{"formula": "AuLa₃GeSe₇", "sg": "P6₃", "xc": "ML-r2SCAN+rVV10", "hole mass [m_e]": 1.11}
{"formula": "Cs2Li2PdBr6", "sg": "C2/m", "xc": "ML-r2SCAN+rVV10", "hole mass [m_e]": 4.4}
{"formula": "Mo₂Na₂O₇", "sg": "C2/m", "xc": "ML-r2SCAN", "hole mass [m_e]": 5.2}
{"formula": "EuGd₃Sb₄Pd₄O₂₄", "sg": "P1̄", "xc": "ML-r2SCAN", "hole mass [m_e]": 7.0}
{"formula": "Sr₂GeS₃", "sg": "P3m1", "xc": "ML-r2SCAN+rVV10", "hole mass [m_e]": 1.05}
{"formula": "ZnCo3Fe8O16", "sg": "Cm", "xc": "ML-r2SCAN+U", "hole mass [m_e]": 2.38}
{"formula": "NbLaSrBaO₆", "sg": "F4̄3m", "xc": "ML-r2SCAN", "hole mass [m_e]": 2.29}
{"formula": "α-Mo₃Bi₂O₁₂", "xc": "ML-r2SCAN+rVV10", "hole mass [m_e]": 2.10}
{"formula": "C₉H₁₃NO₄", "sg": "P2₁", "xc": "ML-r2SCAN+rVV10", "hole mass [m_e]": 9.3}
{"formula": "UK₂Br₂Cl₄", "sg": "P3", "xc": "ML-r2SCAN+U+rVV10", "hole mass [m_e]": 19.9}
{"formula": "HgAg₂SCl₂", "sg": "Cmc2₁", "xc": "ML-r2SCAN+rVV10", "hole mass [m_e]": 2.71}
{"formula": "MnMgBr₂Cl₂", "sg": "C2/m", "xc": "ML-r2SCAN+U+rVV10", "hole mass [m_e]": 2.44}
{"formula": "NpH₃CPO₅", "sg": "P3", "xc": "ML-r2SCAN+rVV10", "hole mass [m_e]": 11.6}
{"formula": "MnMgSi₄O₁₀", "sg": "P4/ncc", "xc": "ML-r2SCAN+U", "hole mass [m_e]": 24.0}
{"formula": "C₂₂H₂₄N₆O₁₂Zn₂", "sg": "P1̄", "xc": "ML-r2SCAN+rVV10", "hole mass [m_e]": 12.6}
{"formula": "KMo₂O₉As", "sg": "P2₁2₁2₁", "xc": "ML-r2SCAN", "hole mass [m_e]": 7.5}